Crystal & Space group & System & Functional & Remark & Result \\
\hline
Ag2NaK3H6 & P-3m1 & - & ML-r2SCAN + SOC & - & valence-band spin-splitting constant 0.0000 eV Å \\
orthorhombic ScAlN2(010) [wurtzite (10-10)] grown on rutile-type RuO2(110), fit 4 & - & - & ML-r2SCAN+rVV10 & - & minimum distance across the interface d_min 1.94 angstrom \\
Hf5Ba5Te2Se3S10 & P4/mbm & - & ML-DD-r2SCANH with spin-orbit coupling & - & excess of the smallest direct bandgap over the fundamental bandgap at the DD-r2SCANH level 0.008 eV \\
SnIn2S & I-42d & - & ML-r2SCAN+rVV10 & - & total magnetic moment per atom 0.000 μB/atom \\
SnGa4Se7 & Pmn21 & - & ML-r2SCAN+rVV10 & - & estimated lowest direct bandgap including spin-orbit interaction 2.23 eV \\
C5H10Cl2O2 & Cc & - & ML-r2SCAN+rVV10 shifted to the HSE06 gap & - & birefringence at 589 nm 0.054 \\
CaSrP2 & P-62m & C(P) center, in the growth regime where the defect forms most readily & ML-r2SCAN+rVV10 with HSE06 band edges & further charges may be stable & formation energy (charge 0, Fermi level at VBM) 3.20 eV \\
Ag2RaSiS4 & I222 & - & ML-r2SCAN+rVV10 & - & E_coh 4.20 eV/atom \\
Ge5H6O4S3 & C2/c & - & ML-r2SCAN + SOC & - & energy separation of the spin-split valence bands 0.00 meV \\
Sb4Se5S & P-1 & - & ML-r2SCAN+rVV10 shifted to the HSE06 gap & - & direct absorption onset at α = 1 μm⁻¹ 1.53 eV \\
Hf3Ru3GeAs2 & P-62m & - & ML-DFT (r2SCAN) & - & Im ε_inter at ħω = 0.5 eV 33.5 \\
Al4Y8GdLa3O24 & C2 & - & ML-DFT (r2SCAN) & - & estimated aV (lowest direct gap) -2.40 eV \\
CaCu2SiTe4 & I-42m & - & ML-r2SCAN+rVV10 & - & vibrational Helmholtz energy A_vib at 200 K -7.9 meV atom⁻¹ \\
RuCoNb2Ge2 & Pm & - & ML-r2SCAN shifted to the HSE06 gap & - & photovoltaic efficiency limit of a 0.5 μm film from direct optical transitions 18.5 % \\
CoSnSe & P21/c & - & ML-DFT (r2SCAN) & - & energy of formation including the spin-orbit interaction -0.23 eV/atom \\
Cu2FeMg4 & R-3m & - & ML-DFT (r2SCAN) & - & reflectance at 633 nm 67.2 % \\